LiW₂Ti₂ (space group #139) by ML-r²SCAN => stiffness coefficient c11 257 GPa